A fitted model's guesses for real and hypothetical materials (not first-principles results).

Q: What does ML-DFT (r2SCAN) give for InF3 (Pnma) (at 300 K)?
A: The isotopically pure lattice thermal conductivity is 4 W/m·K.

Q: What does ML-r2SCAN+rVV10 give for BL GaTe (remark: this method failed a lab check)?
A: The energy per unit area required to separate the layers is 0.23 J m-2.